# A fitted model's guesses for materials that may not exist

ML-HSE06 on a learned potential's paths run on MgHf₂O₅ [P1̄, #2], Mg vacancy migration, ion charge: 2, path: the easiest finished: activation barrier for hopping = 2.09 eV
ML-r2SCAN+rVV10 on a learned potential's paths run on ScBi3Te6 [R-3m], Sc migration by the interstitial mechanism, charge: 3, path: the easiest finished: activation barrier for hopping = 1.33 eV